At the ML-HSE06 hybrid DFT level, Na2CrS2O2 (space group Pnma, #62) shows an electronic permittivity of 3.68.

At the ML-HSE06 hybrid DFT level, RbZnP3O9 (space group R32, #155) shows an electronic permittivity of 2.38.

According to ML-HSE06 hybrid DFT, selenium trioxide (space group P2_1/c, #14) has an electronic permittivity of 3.06.

According to ML-PBE0, beryllium bromide (space group Pa-3, #205) has an electronic permittivity of 2.91.

According to ML-r2SCAN meta-GGA, Mn5TeO9 (space group P2_1/c, #14) has an electronic permittivity by r2SCAN of 5.16.

At the ML-r²SCANh level, LiTlPaS3 (space group Cmcm, #63) shows an electronic permittivity of 5.63.

According to ML-r2SCAN meta-GGA, Sm2O2Se (space group P-3m1, #164) has an electronic permittivity by r2SCAN of 5.23.

At the ML-HSE06 hybrid DFT level, MgNiIrO4 (space group Pnma, #62) shows an electronic permittivity of 6.91.

According to ML-HSE06 hybrid DFT, CaAgF3 (space group Pba2) has an electronic permittivity of 2.35.

At the ML-HSE06 hybrid DFT level, Y2NCl3 (space group Pbcn, #60) shows an electronic permittivity of 3.78.

At the ML-HSE06 hybrid DFT level, Ca12TeSe3S8 (space group C2/m, #12) shows an electronic permittivity of 4.73.

At the ML-HSE06 hybrid DFT level, Mg2EuAsO6 (space group P2_1/c, #14) shows an electronic permittivity of 3.69.

According to ML-r²SCAN and r²SCAN+rVV10, Mg2SnAs2 (space group P-3m1, #164) has an electronic permittivity of 15.9.

At the ML-r²SCAN and r²SCAN+rVV10 level, BiSb(PO4)2 (space group Pm) shows an electronic permittivity of 3.61.

According to ML-HSE06, on the structure from r²SCAN+U, CaNdMgTaO6 (space group P3, #143) has an electronic permittivity of 3.85.

According to ML-HSE06 hybrid DFT, Cs3(B12H12)Br (space group R-3m, #166) has an electronic permittivity of 2.83.